At the ML-r²SCAN shifted to the HSE06 gap level, tetragonal BaCo$_{2}$O$_{4}$ [I4$_{1}$/a] shows a real part of the complex refractive index at 589 nm of 2.52.
According to ML-r²SCAN+rVV10, Pnna GeAsSe(001) on Fm-3m SnTe(110) has a closest atomic contact across the interface of 3.46 angstrom.
According to ML-r²SCAN+rVV10 with HSE06 band edges, a BeS(100) [F$\bar{4}$3m]/LiF(100) [Fm$\bar{3}$m] junction has a conduction-band offset (film minus the substrate) of -2.68 eV.
At the ML-r²SCAN+SOC level, BaMg2(NO4)2 [R-3] shows a r²SCAN bandgap including SOC of 4.57 eV.
According to ML-HSE06 hybrid DFT, PuMoO5 [Pcca] has an optical birefringence of 0.185.
At the ML-r2SCAN meta-GGA level, AgNi2ScSe4 [I-42m] shows a real part of the dielectric constant at a wavelength of 633 nm of 2.5.
At the ML-r2SCAN meta-GGA level, tetragonal Ti$_{3}$ZrC$_{4}$ [I4/mmm] shows a stiffness coefficient c$_{66}$ of 185.4 GPa.
At the ML-r2SCAN meta-GGA level, tetragonal Nb$_{2}$AlSb$_{3}$ [P$\bar{4}$m2] shows a mean atomic volume of 20.5 Å³ per atom.